| crystal | space group | method | valence-band hole effective mass [m_0] |
|---|---|---|---|
| KHg4Ga5S12 | No. 1 | ML-r2SCAN meta-GGA | 1.6 |
| Ca3Sn2P4 | No. 15 | ML-r2SCAN meta-GGA | 0.5 |
| Ba2La2VFeO8 | No. 9 | ML-r2SCAN+U | 7 |
| Mg2Sb4SiBr8 | No. 156 | ML-r2SCAN+rVV10 | 0.8 |
| K3Co(NO3)Cl4 | No. 62 | ML-r2SCAN+U | 12 |
| YBi4BBr2O8 | No. 9 | ML-r2SCAN meta-GGA | 2.4 |
| SmLu3S6 | No. 11 | ML-r2SCAN meta-GGA | 0.7 |
| Ba3Ni2PtO9 | No. 62 | ML-r2SCAN+U | 7 |
| NaPaH6 | No. 148 | ML-r2SCAN meta-GGA | 1.4 |
| SmZnPO | No. 166 | ML-r2SCAN meta-GGA | 0.5 |
| CsAgAlF6 | No. 11 | ML-r2SCAN meta-GGA | 8 |
| ZnMoTeSe6 | No. 18 | ML-r2SCAN+rVV10 | 1.6 |
| CsThPa2O3N3 | No. 12 | ML-r2SCAN+rVV10 | 3.0 |
| Fr2LiGaAs2 | No. 72 | ML-r2SCAN+rVV10 | 0.9 |
| YSc3S6 | P21/m | ML-r2SCAN meta-GGA | 0.7 |
| Ba2GeSe5 | No. 14 | ML-r2SCAN+rVV10 | 2.0 |
| YSGG (Y3Sc2Ga3O12) | - | ML-r2SCAN meta-GGA | 4 |
| Na2SnNb6O18 | No. 164 | ML-r2SCAN meta-GGA | 4 |
| K2TeBr6 | P21/c | ML-r2SCAN+rVV10 | 2.4 |
| CsTlSiSe3 | P-1 | ML-r2SCAN+rVV10 | 1.6 |
| CuGaF5 | No. 15 | ML-r2SCAN meta-GGA | 15 |
| MgHf(SO4)3 | No. 161 | ML-r2SCAN+U | 10 |
| SrCdOS | No. 29 | ML-r2SCAN meta-GGA | 1.4 |
| Rb2CsI5 | No. 107 | ML-r2SCAN+U+rVV10 | 1.6 |
| K2RaBe2F8 | No. 8 | ML-r2SCAN meta-GGA | 19 |
| Rb2Na4P6O18·6H2O | No. 2 | ML-r2SCAN meta-GGA | 28 |
| Na2Ca2FeH6 | Pnma | ML-r2SCAN meta-GGA | 13 |
| NaBaAgSiO4 | No. 198 | ML-r2SCAN meta-GGA | 4 |
| Y5Ti4BrO15 | No. 12 | ML-r2SCAN meta-GGA | 3 |
| K3Sc2BiO6 | No. 12 | ML-r2SCAN meta-GGA | 2.9 |
| Cs7Tl6Ga3O11 | No. 12 | ML-r2SCAN meta-GGA | 4 |
| CsLiCaBr4 | No. 11 | ML-r2SCAN+rVV10 | 1.7 |